# Predictions of a model fitted to DFT for possibly hypothetical materials (not simulated directly)

- Au3Tc on amorphous Al2O3: ML-DFT (r2SCAN) (remark: a learned potential made the glass) ideal work of separation with unrelaxed surfaces 0.64 J/m^2
- Mo3Ba/a-HfSiO4: ML-DFT (r2SCAN) (remark: a learned potential made the glass) ideal work of separation with unrelaxed surfaces 1.95 J/m^2
- W3Mo on amorphous ZrO2 with 2 O/nm² between them: ML-DFT (r2SCAN) (remark: a learned potential made the glass) ideal work of separation with unrelaxed surfaces 3.27 J/m^2
- crystalline Tc3Mo/a-ZrO2, with 4.5 interfacial O atoms per nm²: ML-DFT (r2SCAN) (remark: a learned potential made the glass) ideal work of separation with unrelaxed surfaces 2.69 J/m^2
- Al3Y/a-Al2O3: ML-DFT (r2SCAN) (remark: a learned potential made the glass) ideal work of separation with unrelaxed surfaces 1.78 J/m^2
- Pt3Re/a-HfSiO4: ML-DFT (r2SCAN) (remark: a learned potential made the glass) ideal work of separation with unrelaxed surfaces 0.84 J/m^2
- SrRe/a-SiO2: ML-DFT (r2SCAN) (remark: a learned potential made the glass) ideal work of separation with unrelaxed surfaces 2.41 J/m^2
- Cu3Tc/a-SiO2: ML-DFT (r2SCAN) (remark: a learned potential made the glass) ideal work of separation with unrelaxed surfaces 0.49 J/m^2
- crystalline Cr3Ru/a-HfO2: ML-DFT (r2SCAN) (remark: a learned potential made the glass) ideal work of separation with unrelaxed surfaces 2.91 J/m^2
- Ru3Bi/a-Al2O3: ML-DFT (r2SCAN) (remark: a learned potential made the glass) ideal work of separation with unrelaxed surfaces 0.19 J/m^2
- MgW/a-HfO2: ML-DFT (r2SCAN) (remark: a learned potential made the glass) ideal work of separation with unrelaxed surfaces 2.02 J/m^2
- crystalline titanium carbide/a-ZrO2, with 2 interfacial O atoms per nm²: ML-DFT (r2SCAN) (remark: a learned potential made the glass) ideal work of separation with unrelaxed surfaces 4.61 J/m^2
- Sc3Mn/a-Al2O3, with 2 interfacial O atoms per nm²: ML-DFT (r2SCAN) (remark: a learned potential made the glass) ideal work of separation with unrelaxed surfaces 3.81 J/m^2
- TaTl/a-HfO2, with 7 interfacial O atoms per nm²: ML-DFT (r2SCAN) (remark: a learned potential made the glass) ideal work of separation with unrelaxed surfaces 2.43 J/m^2
- MoRu/a-SiO2: ML-DFT (r2SCAN) (remark: a learned potential made the glass) ideal work of separation with unrelaxed surfaces 1.34 J/m^2
- Fe3Ir/a-HfSiO4: ML-DFT (r2SCAN) (remark: a learned potential made the glass) ideal work of separation with unrelaxed surfaces 1.49 J/m^2
- Au3Ca/a-Al2O3, with 2 interfacial O atoms per nm²: ML-DFT (r2SCAN) (remark: a learned potential made the glass) ideal work of separation with unrelaxed surfaces 2.05 J/m^2
- crystalline RhW/a-HfSiO4: ML-DFT (r2SCAN) (remark: a learned potential made the glass) ideal work of separation with unrelaxed surfaces 1.56 J/m^2
- Pd3Mn/a-SiO2: ML-DFT (r2SCAN) (remark: a learned potential made the glass) ideal work of separation with unrelaxed surfaces 0.46 J/m^2
- Ta3Lu/a-ZrO2: ML-DFT (r2SCAN) (remark: a learned potential made the glass) ideal work of separation with unrelaxed surfaces 4.03 J/m^2
- largely disordered HfPb on amorphous ZrO2: ML-DFT (r2SCAN) (remark: a learned potential made the glass) ideal work of separation with unrelaxed surfaces 2.46 J/m^2
- largely disordered ReV/a-Al2O3, with 2 interfacial O atoms per nm²: ML-DFT (r2SCAN) (remark: a learned potential made the glass) ideal work of separation with unrelaxed surfaces 2.60 J/m^2
- crystalline HfNbN2/a-Al2O3, with 2 interfacial O atoms per nm²: ML-DFT (r2SCAN) (remark: a learned potential made the glass) ideal work of separation with unrelaxed surfaces 3.56 J/m^2
- largely disordered Zn3Ir/a-HfSiO4, with 7 interfacial O atoms per nm²: ML-DFT (r2SCAN) (remark: a learned potential made the glass) ideal work of separation with unrelaxed surfaces 2.23 J/m^2
- HfNi/a-HfO2: ML-DFT (r2SCAN) (remark: a learned potential made the glass) ideal work of separation with unrelaxed surfaces 3.53 J/m^2
- crystalline RuZr/a-Al2O3, with 2 interfacial O atoms per nm²: ML-DFT (r2SCAN) (remark: a learned potential made the glass) ideal work of separation with unrelaxed surfaces 3.41 J/m^2
- crystalline Ir3Ag/a-HfO2: ML-DFT (r2SCAN) (remark: a learned potential made the glass) ideal work of separation with unrelaxed surfaces 1.28 J/m^2
- Bi3Co/a-HfSiO4: ML-DFT (r2SCAN) (remark: a learned potential made the glass) ideal work of separation with unrelaxed surfaces 0.13 J/m^2
- Mo3Be/a-Al2O3, with 4.5 interfacial O atoms per nm²: ML-DFT (r2SCAN) (remark: a learned potential made the glass) ideal work of separation with unrelaxed surfaces 2.06 J/m^2
- crystalline Ba3ScN4/a-Al2O3, with 2 interfacial O atoms per nm²: ML-DFT (r2SCAN) (remark: a learned potential made the glass) ideal work of separation with unrelaxed surfaces 2.58 J/m^2
- Lu3Ta/a-ZrO2: ML-DFT (r2SCAN) (remark: a learned potential made the glass) ideal work of separation with unrelaxed surfaces 4.73 J/m^2
- crystalline Hf3TiN4/a-ZrO2: ML-DFT (r2SCAN) (remark: a learned potential made the glass) ideal work of separation with unrelaxed surfaces 2.94 J/m^2